Estimates from a network trained on simulations (not first-principles results).

Task: estimate the ML-r2SCAN result for Ca3Rh4Au4 (Immm, no. 71).
Answer: intraband plasma frequency 3.08 eV

Q: What does ML-r2SCAN+rVV10 give for ZrTi2Te2 (2L) (remark: this method failed a lab check)?
A: The work of separation is 0.395 J m-2.

Q: What does ML-r2SCAN give for the (110) surface of Cu2ZnGeO4 (I-42d)?
A: The E_surf is 0.78 J m-2.

Q: What does ML-r2SCAN give for the SiO2–HfV interface (remark: a learned potential made the glass; this method failed a lab check)?
A: The effective metal work function is 3.66 eV.

Q: What does ML-r2SCAN+rVV10 with HSE06 band edges give for a missing tellurium atom in ordered Zn0.5Cd0.5Te (Pmn2_1, no. 31) (in the growth environment that most promotes this defect) (remark: further charges may be stable)?
A: The defect formation energy at mid-gap is 1.75 eV.

Task: estimate the ML-HSE06 result for Ba4HfSe6 (R-3c, no. 167).
Answer: predicted band gap E_g 2.60 eV

Q: What does ML-HSE06 give for ZnHPO4·H2O (P-1, no. 2)?
A: The formation energy from the elements is -1.64 eV/atom.

Task: estimate the ML-r2SCAN+rVV10 result for CuCrSe2 (P-1, no. 2) (remark: without LO-TO splitting).
Answer: maximum zone-center phonon frequency (no LO-TO splitting) 287 1/cm

Q: What does ML-r2SCAN+rVV10 give for amorphous Hf62Ga28Ta10 oxide (remark: a learned potential made the glass)?
A: The ΔE_f is -3.23 eV/atom.

Task: estimate the ML-r2SCAN+rVV10 with HSE06 band edges result for a nitrogen-on-selenium substitution in AgBi5Se8 (F-43m, no. 216) (remark: further charges may be stable).
Answer: (0/1−) thermodynamic transition level above the valence band edge 0.07 eV

Q: What does ML-r2SCAN give for amorphous AsSbSe (atomic ratio As:Sb:Se = 11:39:50) (remark: a learned potential made the glass)?
A: The zero-frequency dielectric constant is 26.5.

Q: What does ML-r2SCAN give for a neutral missing indium atom in Zr3InC2Sb (R3m, no. 160) (In-rich conditions)?
A: The E_form is 1.15 eV.